Machine-learning estimates for materials that may not exist

When KAgSn2Te3 (R3m) is calculated with ML-HSEsol, the estimated Eg is 0.86 eV.